# Values estimated by a neural network for known or invented materials (not calculations)

crystal  symmetry  case  method  percentage of lattice thermal conductivity from wave-like tunnelling
triclinic Mg4Zr4O11  P1  at 300 K  ML-r²SCAN  11
monoclinic ZnXe7I8F56  C2/m  at 300 K  ML-r2SCAN+rVV10  44
triclinic ErAl4Ga2BiSe12  P1  at 300 K  ML-r2SCAN+rVV10  18
CdAs2P  Pnnm  at 300 K  ML-r²SCAN  2
rhombohedral Ba8SrTe9As12  R-3  at 300 K  ML-r2SCAN+rVV10  22
triclinic Ga4SnTeAu4Se6  P-1  at 300 K  ML-r²SCAN  19
Be2Pt3W6O20  P42/mnm  at 300 K  ML-r²SCAN  5
monoclinic AgFe2Cl8  C2/m  at 300 K  ML-r2SCAN+U  20
rhombohedral KNiVO4  R-3  at 300 K  ML-r2SCAN+U  9
monoclinic SrCaTaCuO8  C2/c  at 300 K  ML-r²SCAN  12
monoclinic BaBe(PS4)Br  Cc  at 300 K  ML-r²SCAN  14
rhombohedral yttrium oxyfluoride (YOF)  R-3m  at 300 K  ML-r²SCAN  5